Machine-learning estimates, not calculations

According to ML-r2SCAN+rVV10, CrSb(10$\bar{1}$0) (P6$_3$/mmc)/SrRuO$_3$(010) (Pnma) has an interfacial work of separation of 2.28 J/m^2.

According to ML-r2SCAN+rVV10, PtSn(10$\bar{1}$0) (P6$_3$/mmc)/Pt(111) (Fm$\bar{3}$m) has an interfacial work of separation of 2.76 J/m^2.

At the ML-r2SCAN+rVV10 level, Zn(0001) (P6$_3$/mmc)/Li$_2$Te(110) (Fm$\bar{3}$m) (remark: this method failed a lab check: work of separation) shows an interfacial work of separation of 0.49 J/m^2.

According to ML-r2SCAN+rVV10, P6/mmm MgB2(10-11) on I4/mmm Gd2BiO2(103) has an interfacial work of separation of 1.73 J/m^2.

At the ML-r2SCAN+rVV10 level, Be(0001) bonded to LiGaO$_2$(100) (remark: this method failed a lab check: a work of adhesion's change between two substrates) shows an interfacial work of separation of 1.8 J/m^2.

According to ML-r2SCAN+rVV10, Fe(110) (Im$\bar{3}$m)/AgCoO$_2$(0001) (P6$_3$/mmc) (remark: this method failed a lab check: work of separation) has an interfacial work of separation of 2.54 J/m^2.

At the ML-r2SCAN+rVV10 level, Bi$_2$Ir$_2$O$_7$(111) (Fd$\bar{3}$m)/Bi$_3$Se$_4$(0001) (R$\bar{3}$m) shows an interfacial work of separation of 1.25 J/m^2.

According to ML-r2SCAN+rVV10, P63/mmc VP(10-10) on I4/mcm CoSn2(110) has an interfacial work of separation of 1.9 J/m^2.